ML-r2SCAN+rVV10 gives monoclinic KNaHgSnSe4 (No. 13) a mean atomic volume of 29.1 Å3/atom.

ML-DFT (r2SCAN) gives Zr3B2 (Cmmm) a mean atomic volume of 15.6 Å3/atom.

ML-DFT (PBEsol) gives monoclinic Sr3Ca5Cu4Si7Ni3 (No. 12) a mean atomic volume of 20.1 Å3/atom.

ML-DFT (r2SCAN) gives tetragonal BaZn2Pd2Ru4 (No. 87) a mean atomic volume of 17.3 Å3/atom.